crystal  space group  theory  electrical resistivity at 300 K [μΩ-cm]
tetragonal Sc5Mo10C6N4  P4mm  ML-GGA-PBEsol  33.2